Estimated by a model fitted to DFT

1. monoclinic HfO2 (P21/c), As occupying one Hf site next to Ti on the Hf sublattice: estimated HSE06 (remark: shallow levels aren't counted) -1/-2 level relative to the VBM 3.93 eV
2. α-Al2O3 (R-3c), nearest-neighbour pair of an interstitial Cr atom and Si occupying one Al site: surrogate HSE06 (remark: shallow levels aren't counted) location of ε(-2/-3) above the valence band edge 7.76 eV